Estimated by a model fitted to DFT

cubic CoSi₂(110)/cubic LuIr₂(111) stack | ML-predicted r²SCAN+rVV10 | interface separation energy 4.31 J m-2
rhombohedral YI₃(0001)/monoclinic In₂Ge₂O₇(010) stack | ML-predicted r²SCAN+rVV10 | interface separation energy 0.33 J m-2
cubic Ta(110)/orthorhombic V₂B₃(111) stack | ML-predicted r²SCAN+rVV10 | interface separation energy 4.89 J m-2
Fm-3m HfC(100) on Fd-3m LuRh2(100) | ML-predicted r²SCAN+rVV10 | interface separation energy 3.09 J m-2
TiAl(101) on Al-ended AlB2(0001) (aluminium diboride structure) | ML-predicted r²SCAN+rVV10 (remark: this method has passed no lab check, and failed one on pairs that react) | work of interfacial separation per unit area 3.15 J m-2
orthorhombic IrSi(101)/TiSi₂(001) (Fddd) stack | ML-predicted r²SCAN+rVV10 | interface separation energy 3.32 J m-2
orthorhombic Cu₃Sn(001)/cubic NdMg₂(111) stack | ML-predicted r²SCAN+rVV10 | interface separation energy 2.15 J m-2
tetragonal NbAs(103)/orthorhombic CaSO₄(001) stack | ML-predicted r²SCAN+rVV10 (remark: this method failed a lab check: work of separation) | interface separation energy 0.32 J m-2
interface between V(110) and Re-terminated ReB₂(0001) | ML-predicted r²SCAN+rVV10 (remark: this method has passed no lab check, and failed one on pairs that react) | work of interfacial separation per unit area 6.05 J m-2
interface between Hf(0001) and rutile-structured TiO₂(101) | ML-predicted r²SCAN+rVV10 (remark: this method failed a lab check: a work of adhesion's change between two substrates) | work of interfacial separation per unit area 3.04 J m-2
hexagonal V₂AlC(0001)/cubic VN(100) stack | ML-predicted r²SCAN+rVV10 | interface separation energy 4.04 J m-2
hexagonal TaS₂(0001)/rhombohedral ZnGeO₃(0001) stack | ML-predicted r²SCAN+rVV10 (remark: this method failed a lab check: work of separation) | interface separation energy 0.52 J m-2